tetragonal CaIr2Si (space group I41/amd) was studied in ML-DFT (r2SCAN), where its E_form equals -0.8 eV atom⁻¹.

cubic CsHgF3(110) deposited on tetragonal CuGaSe2(110) was studied in ML-r2SCAN+rVV10 with HSE06 band edges, where its valence band offset (film relative to the substrate) equals -1.6 eV.

CsRbSc2O4 (space group P-421c) was studied in ML-r2SCAN+rVV10, where its effective mass of holes equals 4 m0.

Within ML-DFT (r2SCAN), the (11-20) surface of ZnAlAsSe (space group R3m) is found to have an ionization potential (IP) of 5.7 eV.

Within ML-DFT (r2SCAN), MgBe2As2 (space group P-3m1) (temperature: 300) is found to have an isotopically pure average lattice thermal conductivity at 300 K (r2SCAN, BTE) of 12 W/m-K.

Within ML-r2SCAN with HSE06 band edges, TiIr on top of 3C-SiC(110) (remark: this method failed a lab check) is found to have an n-type Schottky barrier of 0.5 eV.

Within ML-r2SCAN+rVV10, a-Hf0.44Al0.33Si0.23Ox (remark: a learned potential made the glass) is found to have a ΔEf of -3.4 eV atom⁻¹.

Within ML-r2SCAN+rVV10 with HSE06 band edges, Fm-3m PbTe(111) on Fm-3m AgBr(111) is found to have a valence band offset (film relative to the substrate) of 0.8 eV.